Compound; Symmetry; Case; Functional; Remark; Result
NH4SmHP3O10; No. 2; -; ML-r2SCAN+rVV10; -; effective mass of electrons 0.55 mₑ
TaRu/CdTe(001); -; -; ML-DFT (r2SCAN); -; γ_int 0.71 J/m^2
P2Te3; No. 146; temperature: 300; ML-DFT (r2SCAN); -; isotope-pure κph at T = 300 K, averaged over directions (BTE, r2SCAN) 0.90 W/(m K)
MoTe2(0001) [P6_3/mmc] covered by BaF2(111) [Fm-3m]; -; -; ML-r2SCAN+rVV10 with HSE06 band edges; -; hole barrier from BaF2 into MoTe2 -4.02 eV
Sr2Cu8Bi3Pd27; No. 107; -; ML-DFT (r2SCAN); -; predicted band-gap energy 0.00 eV
Ba2CePdO6; No. 225; -; ML-DFT (r2SCAN); -; ΔHf -2.58 eV/atom
C13H14ClN3O2; No. 4; chlorine antisite on the carbon site, optimal growth conditions for forming the defect; ML-r2SCAN with HSE06 band edges; further charges may be stable; energy of defect formation with the Fermi level at the gap centre 2.39 eV
NbRh3 on α-Ga2O3(0001); -; -; ML-DFT (r2SCAN); -; γ_int 1.64 J/m^2
Mn2Be3Si3As14; No. 121; -; ML-TASK; -; predicted band-gap energy 0.36 eV
MoAlGe; No. 153; -; ML-DFT (r2SCAN); -; ωp 2.80 eV
La2Ni2Sn2RuPt2; P4/mmm; (112) surface; ML-DFT (r2SCAN); -; electron work function 3.69 eV
YBiN2O8; No. 2; -; ML-r2SCAN and HSE06; -; total (electronic + ionic) dielectric constant 15.8
MgBeAl4Ga4S14; No. 2; -; ML-DFT (r2SCAN); -; ΔHf -1.09 eV/atom
AlN; Fm-3m; O on N's site; ML-r2SCAN with HSE06 band edges; further charges may be stable; charge-state transition level (−1/0) referenced to the VBM 5.72 eV
Li4WO5; No. 2; substitutional niobium impurity at the tungsten site; ML-r2SCAN with HSE06 band edges; further charges may be stable; charge-state transition level (−1/0) referenced to the VBM 1.29 eV
GaSb/Hg0.125Mg0.875S0.5625Se0.4375 on AlSb(001); -; -; ML-HSE06 + spin-orbit coupling; this method failed a lab check; hole barrier from GaSb into Hg0.125Mg0.875S0.5625Se0.4375 2.01 eV
YCd; Pm-3m; (321) surface; ML-DFT (r2SCAN); -; surface energy σ 1.19 J/m^2
Cd0.375Hg0.625Te–CdTe heterointerface grown on Hg0.25Cd0.75Te(001); -; -; ML-HSE06 + spin-orbit coupling; this method failed a lab check; hole barrier from Hg0.625Cd0.375Te into CdTe 0.31 eV
glassy Te0.66Pb0.34O1.66; -; -; ML-r2SCAN+rVV10; a learned potential made the glass; E 33.0 GPa
CsMg(CO3)F; No. 189; -; ML-DFT (r2SCAN); -; electronic dielectric permittivity εel (r2SCAN meta-GGA) 2.41
Co2AuB; Cmcm; -; ML-DFT (r2SCAN); -; ΔHf 0.04 eV/atom
Nb(110) contact to monolayer MoTe2; -; -; ML-r2SCAN+rVV10 with HSE06 band edges; this method failed a lab check; electron injection barrier 0.62 eV
Th3V6Sb3Se13; No. 164; -; ML-DFT (r2SCAN); -; predicted band-gap energy 0.50 eV
C9H21CsBr5Ge; No. 9; -; ML-r2SCAN+rVV10; -; effective mass of electrons 3.2 mₑ